Surrogate-model predictions

monoclinic HfO2 (P2_1/c, monoclinic), chromium–oxygen complex (Cr_i–O_i) by surrogate HSE06 => binding energy (positive if they attract) (Fermi level at the conduction band's bottom) -0.23 eV